Estimates for ideal, clean interfaces

cubic MgAu(110)/cubic CoSi(110) was studied in ML-estimated r2SCAN+rVV10, where its interfacial work of separation equals 2.37 J/m². Within ML-estimated r2SCAN+rVV10, hexagonal ZrB2(10-11)/cubic NiAl(110) is found to have an interfacial work of separation of 3.4 J/m². Within ML-estimated r2SCAN+rVV10, hexagonal ZrB2(10-11)/face-centered cubic Al(100) is found to have an interfacial work of separation of 2.7 J/m². tetragonal NbRu(110)/tetragonal VNi3(001) was studied in ML-estimated r2SCAN+rVV10, where its interfacial work of separation equals 5.18 J/m². a Pd(111)/KBr(110) stack was studied in ML-estimated r2SCAN+rVV10 (remark: this method failed a lab check: a work of adhesion's change between two substrates), where its interfacial work of separation equals 0.63 J/m². Pm-3m Ni3Ge(110) on I-43d Bi4Si3O12(100) was studied in ML-estimated r2SCAN+rVV10 (remark: this method failed a lab check: work of separation), where its interfacial work of separation equals 1.61 J/m². Within ML-estimated r2SCAN+rVV10, cubic YPt3(100)/face-centered cubic Al(111) is found to have an interfacial work of separation of 4.46 J/m². Within ML-estimated r2SCAN+rVV10, Fd-3m MgCu2(110) on Pm-3m BaSnO3(110) (remark: this method failed a lab check: work of separation) is found to have an interfacial work of separation of 2.12 J/m². Within ML-estimated r2SCAN+rVV10, orthorhombic HfSi2(010)/cubic C(111) (remark: this method failed a lab check: work of separation) is found to have an interfacial work of separation of 5.04 J/m². P63/mmc Ti3SiC2(10-12) on I-42m Cu2CdSnTe4(001) was studied in ML-estimated r2SCAN+rVV10 (remark: this method failed a lab check: work of separation), where its interfacial work of separation equals 1.22 J/m². Cmmm BiTi8O7(010) on P4/nmm LaCuOSe(102) was studied in ML-estimated r2SCAN+rVV10 (remark: this method failed a lab check: work of separation), where its interfacial work of separation equals 1.09 J/m². Within ML-estimated r2SCAN+rVV10, orthorhombic MgB4(101)/hexagonal BaAgP(10-10) is found to have an interfacial work of separation of 1.27 J/m². F-43m ZnTe(110) on R-3c Al2O3(01-12) was studied in ML-estimated r2SCAN+rVV10, where its interfacial work of separation equals 0.29 J/m². C11b TaNi2(001)/tetragonal Sr2TiO4(001) was studied in ML-estimated r2SCAN+rVV10 (remark: this method failed a lab check: work of separation), where its interfacial work of separation equals 1.23 J/m². Within ML-estimated r2SCAN+rVV10, D03 LaMg3(100)/cubic Nb3Sn(100) is found to have an interfacial work of separation of 2.63 J/m². Within ML-estimated r2SCAN+rVV10, an Al(111)/NbC(001) stack (remark: this method has passed no lab check, and failed one on pairs that react) is found to have an interfacial work of separation of 1.75 J/m². cubic CdF2(111)/cubic SrTiO3(100) was studied in ML-estimated r2SCAN+rVV10, where its interfacial work of separation equals 0.86 J/m². Fm-3m Pt(110) on Pnma LaInO3(110) was studied in ML-estimated r2SCAN+rVV10 (remark: this method failed a lab check: work of separation), where its interfacial work of separation equals 1.7 J/m². Within ML-estimated r2SCAN+rVV10, tetragonal TiAl3(001)/cubic Pd3Sn(100) is found to have an interfacial work of separation of 5.3 J/m². Within ML-estimated r2SCAN+rVV10, Pm-3m NdHg(100) on I41/amd YSi2(101) is found to have an interfacial work of separation of 2.55 J/m². Within ML-estimated r2SCAN+rVV10, B2 LiTl(100)/orthorhombic Ru2Si(100) is found to have an interfacial work of separation of 2.72 J/m². Within ML-estimated r2SCAN+rVV10, cubic YPd3(111)/face-centered cubic Al(100) is found to have an interfacial work of separation of 3.11 J/m². Within ML-estimated r2SCAN+rVV10, a Ce(001)/Ti-ended Ti2AlN(0001) stack (remark: this method has passed no lab check, and failed one on pairs that react) is found to have an interfacial work of separation of 2.9 J/m². Within ML-estimated r2SCAN+rVV10, Na(110) on TaN(11−20) (ε-TaN structure) (remark: this method has passed no lab check, and failed one on pairs that react) is found to have an interfacial work of separation of 1.3 J/m². Within ML-estimated r2SCAN+rVV10, a Mg(0001)/rutile-structured TiO2(110) stack (remark: this method failed a lab check: a work of adhesion's change between two substrates) is found to have an interfacial work of separation of 1.83 J/m². Pm-3m LaMg(110) on R-3 MgTiO3(01-12) was studied in ML-estimated r2SCAN+rVV10 (remark: this method failed a lab check: work of separation), where its interfacial work of separation equals 1.58 J/m². hexagonal La(0001)/rhombohedral CdCl2(0001) was studied in ML-estimated r2SCAN+rVV10 (remark: this method failed a lab check: work of separation), where its interfacial work of separation equals 0.85 J/m². hexagonal Al5C3N(0001)/cubic K2O(111) was studied in ML-estimated r2SCAN+rVV10, where its interfacial work of separation equals 0.37 J/m². Within ML-estimated r2SCAN+rVV10, cubic LaH2(110)/hexagonal YSi2(10-10) is found to have an interfacial work of separation of 1.48 J/m². cubic SrMg(100)/L12 ThRh3(111) was studied in ML-estimated r2SCAN+rVV10, where its interfacial work of separation equals 2.62 J/m². tetragonal WSi2(001)/orthorhombic Ag2BaSnSe4(001) was studied in ML-estimated r2SCAN+rVV10 (remark: this method failed a lab check: work of separation), where its interfacial work of separation equals 1.16 J/m². tetragonal Ti2N(111)/cubic Ca(111) was studied in ML-estimated r2SCAN+rVV10, where its interfacial work of separation equals 1.9 J/m².